# Predictions of a model fitted to DFT

At the ML-HSE06 + SOC level, GaP0.5625Sb0.4375/In0.25Al0.75As0.75Sb0.25 on InP(001) (remark: this method failed a lab check) shows a conduction band offset of In₀.₂₅Al₀.₇₅As₀.₇₅Sb₀.₂₅ with respect to GaP₀.₅₆₂₅Sb₀.₄₃₇₅ of 0.21 eV.
At the ML-HSE06 + SOC level, InSb/In0.5Al0.5P on GaSb(001) (remark: this method failed a lab check) shows a conduction band offset of In₀.₅Al₀.₅P with respect to InSb of -0.03 eV.
At the ML-HSE06 + SOC level, Ga₀.₉₃₇₅In₀.₀₆₂₅As/GaP grown on InP(001) (remark: this method failed a lab check) shows a conduction band offset of GaP with respect to In₀.₀₆₂₅Ga₀.₉₃₇₅As of 0.20 eV.
According to ML-HSE06 + SOC, Al0.0625Ga0.9375As0.4375Sb0.5625/In0.625Al0.375As0.8125P0.1875 on InAs0.3125P0.6875(001) (remark: this method failed a lab check) has a conduction band offset of In₀.₆₂₅Al₀.₃₇₅As₀.₈₁₂₅P₀.₁₈₇₅ with respect to Al₀.₀₆₂₅Ga₀.₉₃₇₅As₀.₄₃₇₅Sb₀.₅₆₂₅ of -0.09 eV.
According to ML-HSE06 + SOC, Ga₀.₆₂₅In₀.₃₇₅As/Ga₀.₁₈₇₅Al₀.₈₁₂₅Sb grown on InAs(001) (remark: this method failed a lab check) has a conduction band offset of Al₀.₈₁₂₅Ga₀.₁₈₇₅Sb with respect to In₀.₃₇₅Ga₀.₆₂₅As of 1.28 eV.
According to ML-HSE06 + SOC, InP/Zn₀.₃₇₅Mg₀.₆₂₅S₀.₅Se₀.₃₁₂₅Te₀.₁₈₇₅ grown on InP(001) (remark: this method failed a lab check) has a conduction band offset of Zn₀.₃₇₅Mg₀.₆₂₅S₀.₅Se₀.₃₁₂₅Te₀.₁₈₇₅ with respect to InP of 0.69 eV.
At the ML-HSE06 + SOC level, Ga₀.₆₂₅In₀.₃₇₅As/In₀.₂₅Al₀.₇₅As₀.₈₇₅Sb₀.₁₂₅ grown on GaAs(001) (remark: this method failed a lab check) shows a conduction band offset of In₀.₂₅Al₀.₇₅As₀.₈₇₅Sb₀.₁₂₅ with respect to In₀.₃₇₅Ga₀.₆₂₅As of 0.48 eV.
According to ML-HSE06 + SOC, Ge₀.₅₃₁₂₅Si₀.₄₆₈₇₅/AlP grown on GaAs(110) (remark: this method failed a lab check) has a conduction band offset of AlP with respect to Si₀.₄₆₈₇₅Ge₀.₅₃₁₂₅ of -0.16 eV.
According to ML-HSE06 + SOC, InAs/Al0.5Ga0.5As0.8125Sb0.1875 on GaSb(001) (remark: this method failed a lab check) has a conduction band offset of Al₀.₅Ga₀.₅As₀.₈₁₂₅Sb₀.₁₈₇₅ with respect to InAs of 0.74 eV.
According to ML-HSE06 + SOC, Ge₀.₉₃₇₅Si₀.₀₆₂₅/Sn₀.₀₉₃₇₅Ge₀.₉₀₆₂₅ grown on Si₀.₅Ge₀.₅(001) (remark: this method failed a lab check) has a conduction band offset of Ge₀.₉₀₆₂₅Sn₀.₀₉₃₇₅ with respect to Si₀.₀₆₂₅Ge₀.₉₃₇₅ of -0.09 eV.
According to ML-HSE06 + SOC, In₀.₂₅Al₀.₃₁₂₅Ga₀.₄₃₇₅N/GaN grown on AlN(0001) (remark: this method failed a lab check) has a conduction band offset of GaN with respect to In₀.₂₅Al₀.₃₁₂₅Ga₀.₄₃₇₅N of 0.40 eV.
According to ML-HSE06 + SOC, ZnO/Mg0.125Cd0.1875Zn0.6875O on Mg0.125Zn0.875O(0001) (remark: this method failed a lab check) has a conduction band offset of Mg₀.₁₂₅Cd₀.₁₈₇₅Zn₀.₆₈₇₅O with respect to ZnO of -0.28 eV.
At the ML-HSE06 + SOC level, Hg0.1875Zn0.8125S0.9375Se0.0625/Zn0.3125Mg0.6875S0.5Se0.5 on Ge(110) (remark: this method failed a lab check) shows a conduction band offset of Zn₀.₃₁₂₅Mg₀.₆₈₇₅S₀.₅Se₀.₅ with respect to Hg₀.₁₈₇₅Zn₀.₈₁₂₅S₀.₉₃₇₅Se₀.₀₆₂₅ of 0.81 eV.
According to ML-HSE06 + SOC, AlAs0.3125P0.5Sb0.1875/GaAs on GaAs(001) (remark: this method failed a lab check) has a conduction band offset of GaAs with respect to AlAs₀.₃₁₂₅P₀.₅Sb₀.₁₈₇₅ of 0.09 eV.
At the ML-HSE06 + SOC level, Al₀.₃₁₂₅In₀.₆₈₇₅P/In₀.₁₈₇₅Al₀.₈₁₂₅As₀.₆₈₇₅Sb₀.₃₁₂₅ grown on Al₀.₅Ga₀.₅Sb(001) (remark: this method failed a lab check) shows a conduction band offset of In₀.₁₈₇₅Al₀.₈₁₂₅As₀.₆₈₇₅Sb₀.₃₁₂₅ with respect to In₀.₆₈₇₅Al₀.₃₁₂₅P of 0.30 eV.
According to ML-HSE06 + SOC, AlSb₀.₈₇₅P₀.₁₂₅/In₀.₂₅Al₀.₂₅Ga₀.₅As grown on In₀.₇₅Al₀.₂₅As(001) (remark: this method failed a lab check) has a conduction band offset of In₀.₂₅Al₀.₂₅Ga₀.₅As with respect to AlP₀.₁₂₅Sb₀.₈₇₅ of -0.70 eV.